Calculated results with some random noise added

approximate hybrid DFT (HSE06) predicts that the Si-Zn pair (Si_Al–Zn_Al) in alpha-aluminium oxide has a binding energy Eb (energy released on pairing) for Si_Al^{-} + Zn_Al^{-} → (Si_Al–Zn_Al)^{2-} of -0.27 eV.
approximate hybrid DFT (HSE06) gives the Nb-O pair (Nb_Zr–O_i) in monoclinic zirconium oxide [P2_1/c] a binding energy Eb (energy released on pairing) for Nb_Zr^{+} + O_i^{2-} → (Nb_Zr–O_i)^{-} of 0.66 eV.
approximate hybrid DFT (HSE06) predicts that the Ta-H pair (Ta_Hf–H_i) in monoclinic hafnium dioxide [P2_1/c] has a binding energy Eb (energy released on pairing) for Ta_Hf^{+} + H_i^{-} → (Ta_Hf–H_i)^{0} of 0.48 eV.
approximate hybrid DFT (HSE06) gives the Be-Se pair (Be_Ga–Se_As) in GaAs (gallium(III) arsenide) a binding energy Eb (energy released on pairing) for Be_Ga^{-} + Se_As^{+} → (Be_Ga–Se_As)^{0} of 0.8 eV.
approximate hybrid DFT (HSE06) gives the As-Fe pair (As_N–Fe_Ga) in GaN (gallium(III) nitride) a binding energy Eb (energy released on pairing) for As_N^{0} + Fe_Ga^{-} → (As_N–Fe_Ga)^{-} of 0.14 eV.
approximate hybrid DFT (HSE06) predicts that a vacancy of Zr next to interstitial H in HfZrO4 [Pc] (an ordered alloy) (remark: v_Zr–H_i(-5) may not be converged; v_Zr can rearrange into a lower defect) has a binding energy Eb (energy released on pairing) for V_Zr^{4-} + H_i^{-} → (V_Zr–H_i)^{5-} of -0.15 eV.
approximate hybrid DFT (HSE06) predicts that the B-C pair (B_Si–C_i) in 4H-silicon carbide [P6_3mc] has a binding energy Eb (energy released on pairing) for B_Si^{-} + C_i^{2+} → (B_Si–C_i)^{+} of 4 eV.
approximate hybrid DFT (HSE06) predicts that the Al-Si pair (Al_Si–Si_i) in Si (silicon) (remark: Al_Si–Si_i(+1) has rearranged away from the named sites) has a binding energy Eb (energy released on pairing) for neutral defects of 2.48 eV.
approximate hybrid DFT (HSE06) gives the N-vacancy pair (N_O–V_Ga) in β-gallia [C2/m] (remark: N_O–v_Ga can rearrange into a lower defect; v_Ga can rearrange into a lower defect) a binding energy Eb (energy released on pairing) for neutral defects of 3.25 eV.
approximate hybrid DFT (HSE06) predicts that the Ti-vacancy pair (Ti_Mg–V_O) in MgO (magnesia) has a binding energy Eb (energy released on pairing) for Ti_Mg^{+} + V_O^{+} → (Ti_Mg–V_O)^{2+} of -0.15 eV.
approximate hybrid DFT (HSE06) predicts that the O-Si pair (O_N–Si_B) in c-boron nitride has a binding energy Eb (energy released on pairing) for O_N^{-} + Si_B^{+} → (O_N–Si_B)^{0} of 2.22 eV.
approximate hybrid DFT (HSE06) gives O on N's site next to interstitial H in beta-Si3N4 [P63/m] (remark: the host may rearrange around O_N–H_i(0); the host may rearrange around O_N(0)) a binding energy Eb (energy released on pairing) for neutral defects of 4.16 eV.
approximate hybrid DFT (HSE06) gives Cl on O's site next to N on O's site in wurtzite ZnO [P63mc] a binding energy Eb (energy released on pairing) for Fermi energy at mid-gap of 0.27 eV.
approximate hybrid DFT (HSE06) gives the N-Re pair (N_Se–Re_W) in 2H-tungsten diselenide [P6_3/mmc] (remark: the donor level of Re_W is probably too deep) a binding energy Eb (energy released on pairing) for neutral defects of 1.09 eV.
approximate hybrid DFT (HSE06) predicts that the vacancy-H pair (V_In–H_i) in InGaZnO4 (IGZO) [P2/m] (an ordered alloy) has a binding energy Eb (energy released on pairing) for V_In^{3-} + H_i^{+} → (V_In–H_i)^{2-} of 2.54 eV.
approximate hybrid DFT (HSE06) gives the C-vacancy pair (C_N–V_N) in AlN (aluminum nitride) a binding energy Eb (energy released on pairing) for C_N^{0} + V_N^{3+} → (C_N–V_N)^{3+} of 0.42 eV.
approximate hybrid DFT (HSE06) predicts that the C-S pair (C_Si–S_O) in α-quartz silicon dioxide [P3_221] (remark: C_Si–S_O can rearrange into a lower defect) has a binding energy Eb (energy released on pairing) for C_Si^{0} + S_O^{+} → (C_Si–S_O)^{+} of 0.81 eV.
approximate hybrid DFT (HSE06) gives the B-H pair (B_C–H_i) in diamond (carbon) a binding energy Eb (energy released on pairing) for neutral defects of 4.24 eV.
approximate hybrid DFT (HSE06) predicts that the Al-H pair (Al_Zn–H_i) in ZnTe (zinc telluride) has a binding energy Eb (energy released on pairing) for Al_Zn^{+} + H_i^{-} → (Al_Zn–H_i)^{0} of 1.49 eV.
approximate hybrid DFT (HSE06) gives the vacancy-vacancy pair (V_S–V_S) in 2H-molybdenum(IV) sulfide (remark: v_S–v_S(-3) has its parts in two layers) a binding energy Eb (energy released on pairing) for V_S^{2-} + V_S^{-} → (V_S–V_S)^{3-} of -0.01 eV.
approximate hybrid DFT (HSE06) predicts that the O-Si pair (O_As–Si_Al) in AlAs (aluminum arsenide) has a binding energy Eb (energy released on pairing) for O_As^{0} + Si_Al^{+} → (O_As–Si_Al)^{+} of 0.43 eV.
approximate hybrid DFT (HSE06) gives the As-Si pair (As_B–Si_B) in cubic boron arsenide [F-43m] a binding energy Eb (energy released on pairing) for As_B^{+} + Si_B^{+} → (As_B–Si_B)^{2+} of -0.24 eV.
approximate hybrid DFT (HSE06) gives the Cl-Mg pair (Cl_O–Mg_Cu) in Cu2O (dicopper oxide) [Pn-3m] (remark: Cl_O–Mg_Cu can rearrange into a lower defect) a binding energy Eb (energy released on pairing) for Fermi energy at the valence band edge of -0.27 eV.
approximate hybrid DFT (HSE06) predicts that the Si-Si pair (Si_Sb–Si_Sb) in GaSb (gallium antimonide) has a binding energy Eb (energy released on pairing) for neutral defects of -0.59 eV.